Machine-learning estimates for materials that may not exist:

We ran ML-DFT-HSE06 on Au10Mn2Sb4S13 [I-42m] and found that its estimated least direct gap is 1.6 eV.
When Fr₃LaF₇ [Cm] is calculated with ML-DFT-HSE06, the estimated least direct gap is 2.2 eV.
We ran ML-r2SCAN+rVV10 on C₁₄H₁₈Cu₄O₂ [P1̄] and found that its estimated least direct gap is 1.8 eV.
We ran ML-DFT-HSE06 on Ge₃H₁₀HgBr₃N [P2₁/c] and found that its estimated least direct gap is 3.6 eV.
We ran ML-DFT-HSE06 on Sr₃Ag₂Cd₂P₄ [P3̄m1] and found that its estimated least direct gap is 0.8 eV.
When RbDyTe₂ [R3̄m] is calculated with ML-DFT-HSE06 (remark: 4f levels left out), the estimated least direct gap is 3.0 eV.
We ran ML-r2SCAN+U on MoSbO₄ [Pna2₁] and found that its estimated least direct gap is 1.3 eV.
When NiAlIO6 [P-31c] is calculated with ML-DFT-r2SCAN, the estimated least direct gap is 2.3 eV.
We ran ML-rev-vdW-DF2 on Hg(NH₂)Br [Pmma] and found that its estimated least direct gap is 2.3 eV.
When Tl₂SnGe₂S₆ [P3̄] is calculated with ML-DFT-HSE06, the estimated least direct gap is 2.0 eV.
We ran ML-DFT-r2SCAN on GaBN₂ [R3m] and found that its estimated least direct gap is 3.3 eV.
We ran ML-DFT-r2SCAN on Y₄Bi₄B₂O₁₅ [C2] and found that its estimated least direct gap is 3.0 eV.
We ran ML-r2SCAN+U on GaCrTeO6 [P21/c] and found that its estimated least direct gap is 2.2 eV.
When Y₂Al₃Zn₃InS₁₂ [Imma] is calculated with ML-r2SCAN+rVV10, the estimated least direct gap is 1.7 eV.
When GaAsSe₃ [Fdd2] is calculated with ML-r2SCAN+rVV10, the estimated least direct gap is 1.6 eV.
We ran ML-r2SCAN+U on Hf2CuO5 [P1] and found that its estimated least direct gap is 1.6 eV.
We ran ML-DFT-HSE06 on KP₁₅ (potassium pentadecaphosphide) [P1̄] and found that its estimated least direct gap is 2.2 eV.
We ran ML-DFT-HSE06 on colquiriite-type LiCaFeF₆ and found that its estimated least direct gap is 5.5 eV.
When Sr2W3O8 [P63mc] is calculated with ML-DFT-HSE06, the estimated least direct gap is 2.4 eV.
We ran ML-DFT-HSE06 on RbNaUS4 [Cmcm] and found that its estimated least direct gap is 1.4 eV.
We ran ML-r2SCAN+rVV10 on YLa₃Te₆ [Pm] and found that its estimated least direct gap is 0.6 eV.
When Y2MgTi2Ga2O11 [C2/m] is calculated with ML-DFT-r2SCAN, the estimated least direct gap is 3.4 eV.
When MnThSe₃ [Cmcm] is calculated with ML-DFT-HSE06, the estimated least direct gap is 1.6 eV.
When Ta₂Sb₄O₁₁ [P1̄] is calculated with ML-DFT-r2SCAN, the estimated least direct gap is 3.2 eV.